Mg5Al6O14 [P63], (11-20) surface by ML-DFT (r2SCAN) -> tensile surface stress averaged over directions 0.45 N/m
K2InGaO4 [P-3m1], (10-10) surface by ML-DFT (r2SCAN) -> tensile surface stress averaged over directions 1.29 N/m
hexagonal SrPdSn (0001) [P6_3/mmc] by ML-DFT (r2SCAN) -> tensile surface stress averaged over directions 0.11 N/m
Mg5Pt11Ge2 [P4/mmm], (110) surface by ML-DFT (r2SCAN) -> tensile surface stress averaged over directions 1.68 N/m
half-Heusler ZrPdBi (110) by ML-DFT (r2SCAN) -> tensile surface stress averaged over directions 2.43 N/m
hexagonal BeO (beryllium monoxide) [P6_3mc], (21-30)-oriented surface by ML-DFT (r2SCAN) -> tensile surface stress averaged over directions -0.75 N/m
hexagonal ZrRu6Ge6 (10-11) [P6/mmm] by ML-DFT (r2SCAN) -> tensile surface stress averaged over directions 2.34 N/m
Sr2BiSbO6 [C2/m], (60-1) surface by ML-r2SCAN+U -> tensile surface stress averaged over directions 0.68 N/m
HfTi5C6 [C2/m], (10-1) surface by ML-DFT (r2SCAN) -> tensile surface stress averaged over directions 3.37 N/m
trigonal Hf3In14Sb14Te36 (0001) [P-3m1] by ML-r2SCAN+rVV10 -> tensile surface stress averaged over directions 0.22 N/m
orthorhombic PtSn (100) [Pnma] by ML-DFT (r2SCAN) -> tensile surface stress averaged over directions 1.12 N/m
rhombohedral La4Hf3O12 (10-11) [R-3] by ML-DFT (r2SCAN) -> tensile surface stress averaged over directions 0.40 N/m
BTe2 [P21/c], (100) surface by ML-r2SCAN+rVV10 -> tensile surface stress averaged over directions 0.01 N/m
monoclinic Ba4ZrIr3O12 (001) [C2/m] by ML-DFT (r2SCAN) -> tensile surface stress averaged over directions 0.11 N/m
trigonal TlZr2AsS2 (0001) [P-3m1] by ML-r2SCAN+rVV10 -> tensile surface stress averaged over directions 0.22 N/m
hexagonal ScAl3 (scandium trialuminide) [P6_3/mmc], (10-12)-oriented surface by ML-DFT (r2SCAN) -> tensile surface stress averaged over directions 1.32 N/m
Nb5Cu4Ba4 [I4/m], (100) surface by ML-DFT (r2SCAN) -> tensile surface stress averaged over directions 0.57 N/m
ULiSb2 [P4/nmm], (100) surface by ML-DFT (r2SCAN) -> tensile surface stress averaged over directions 0.42 N/m
monoclinic Li5GeAs3 (310) [C2/c] by ML-DFT (r2SCAN) -> tensile surface stress averaged over directions 0.30 N/m
Ba2PO3F [C2/c], (001) surface by ML-DFT (r2SCAN) -> tensile surface stress averaged over directions 0.29 N/m
orthorhombic CaRuS3 (001) [Cmcm] by ML-DFT (r2SCAN) -> tensile surface stress averaged over directions 0.20 N/m
NiHfO3 [R-3], (10-14) surface by ML-r2SCAN+U -> tensile surface stress averaged over directions 1.80 N/m
monoclinic La2Mg3Y4 (001) [C2/m] by ML-DFT (r2SCAN) -> tensile surface stress averaged over directions 0.50 N/m
hexagonal Nb2Os3Si (10-12) [P6_3/mmc] by ML-DFT (r2SCAN) -> tensile surface stress averaged over directions 2.94 N/m
AlIn6GaAs8 [P-43m], (221) surface by ML-r2SCAN+rVV10 -> tensile surface stress averaged over directions 0.82 N/m
tetragonal BaCa3Hf4O12 (101) [P4/mmm] by ML-DFT (r2SCAN) -> tensile surface stress averaged over directions 0.71 N/m
Zn5Te6 [C2/m], (10-1) surface by ML-r2SCAN+rVV10 -> tensile surface stress averaged over directions 0.25 N/m
In2UO6 [P42/mnm], (100) surface by ML-DFT (r2SCAN) -> tensile surface stress averaged over directions 0.25 N/m
triclinic H5Sb3O10 (001) [P-1] by ML-r2SCAN+rVV10 -> tensile surface stress averaged over directions 0.12 N/m
orthorhombic ScMg (021) [Pmmn] by ML-DFT (r2SCAN) -> tensile surface stress averaged over directions 0.56 N/m
Cr5Cu8 [R3m], (11-20) surface by ML-DFT (r2SCAN) -> tensile surface stress averaged over directions 1.03 N/m
BaAg2V4O12 [P4/nbm], (110) surface by ML-DFT (r2SCAN) -> tensile surface stress averaged over directions 0.18 N/m